NiInSb [Pmn2_1]
functional: ML-r²SCAN
estimated band gap: 0.00 eV

BiGe4Te5 [R-3m], (11-23) surface
functional: ML-r²SCAN
work function: 4.34 eV

amorphous Y53Si31Mg16 oxide
functional: an ML model of a learned potential
density: 4.17 g/cm³

MnFe7Cu8Te8O8 [Cc]
functional: ML-r²SCAN
estimated band gap: 0.03 eV

Pd5As3 [Amm2], single Pd ↔ As site swap, charge: 0
functional: ML-r²SCAN
energy to exchange two nearby atoms: 1.43 eV

NaMgAlF6(010) slab [Pnma]
functional: ML-r²SCAN
surface energy: 0.63 J/m2

La24Sc7GaN32 [P-1]
functional: ML-G0W0 with spin-orbit coupling
estimated band gap: 1.22 eV

(NH4)2B12H12 [Fm-3], (100) surface
functional: ML-r2SCAN+rVV10
ionization energy: 7.40 eV

melt-quenched amorphous Se0.55Ge0.24Sb0.21
functional: ML-r2SCAN+rVV10
remark: a learned potential made the glass
Young's modulus: 21.8 GPa

SrLa3Al8 [R3m]
functional: ML-r²SCAN
formation energy: -0.46 eV/atom

Ba3Ag2Zn [P4/mmm]
functional: ML-r²SCAN
bulk modulus: 24.3 GPa

SrTiPd2Ru [P6_3mc]
functional: ML-r²SCAN
bulk modulus: 107 GPa

K4ErTi4CoO13 [R-3m]
functional: ML-HSE06
electronic permittivity: 4.10

SrSn(PO4)2 [C2/m], point defect O_i
functional: ML-r2SCAN with HSE06 band edges
remark: further charges may be stable
transition level above valence band (+1/0): 1.81 eV

ordered Ga0.5Al0.5Sb [P-4m2]
functional: ML-HSE06 with spin-orbit coupling where it matters, over all directions
mean electron effective mass: 0.150 m_e

BaRh6Bi4 [P-6m2]
functional: ML-r²SCAN
estimated band gap: 0.00 eV